# ML estimates for real and hypothetical materials (not simulated directly)

a stack with a mixed oxide of thorium (75%) and magnesium (25%) between amorphous SiO2 and amorphous HfO2 was studied in ML-r2SCAN meta-GGA (remark: a learned potential made the glass; this method failed a lab check; the HfO2 is largely crystalline), where its threshold voltage shift equals -0.39 V. Within ML-r2SCAN+U+rVV10, K3Sr3Co3Br10Cl5 (C2/c) is found to have a me* of 45 m_0. The (01-15) surface plane of SrHfTi2C2N2 (R3m) was studied in ML-r2SCAN meta-GGA, where its surface energy equals 1.2 J/m². Within ML-r2SCAN+rVV10, amorphous Al0.63Y0.19Si0.18O1.59 (remark: a learned potential made the glass) is found to have a Young's modulus E of 121 GPa. Within ML-r2SCAN meta-GGA, a film of PtTa on amorphous HfSiO4, with 4.5 O/nm² at the interface (remark: a learned potential made the glass; this method failed a lab check) is found to have an effective work function (EWF) of 4.9 eV. Within ML-HSE06 hybrid DFT, Fe on Y's site in BaYAgSe3 (Cmcm) (remark: further charges may be stable) is found to have a (0/-) defect level above the top of the valence band of 0.4 eV. Ag with In in solid solution (550 K) was studied in ML-r2SCAN meta-GGA, where its intergranular segregation free energy equals -0.1 eV. amorphous Sr64Si36 oxide was studied in an ML model of a learned potential, where its mass per unit volume equals 3.9 g/cm³. Within ML-r2SCAN meta-GGA, LaY2Ni9 (Cmmm) is found to have an ωp of 3.1 eV. An O atom occupying a Cu lattice site in Cu2Ga2Te3Se (C2) was studied in ML-DD-RSH-CAM (remark: further charges may be stable), where its (+/0) defect level above the top of the valence band equals 0.2 eV. VNi2 on diamond(100) was studied in ML-r2SCAN with HSE06 band edges (remark: this method failed a lab check), where its Schottky barrier height for electrons equals 4.1 eV. amorphous Si-N (11 at.% N, balance Si, ρ = 2.375 g/cm³) was studied in ML-r2SCAN+rVV10 (remark: a learned potential made the glass), where its formation energy per atom (E_form) equals 0.1 eV per atom.